At the ML-HSE06 on a learned potential's paths level, V_Se migration in Li3Ag9Se4S2 (Im-3m) (ion charge: -2, path: the easiest) shows a diffusion energy barrier of 0.72 eV. At the ML-HSE06 with spin-orbit coupling level, GaAl26P27 (F-43m) shows an estimated electronic band gap of 2.30 eV. According to ML-DFT-r2SCAN, the (10-11) surface of Ta2HgC (P63/mmc) has a surface energy per unit area of 2.06 J/m^2. At the ML-r2SCAN+rVV10 level, Fm-3m PbF2(111) covered by P42/mnm RuO2(110) (remark: this method failed a lab check) shows a work of separation W_sep of 1.05 J/m^2.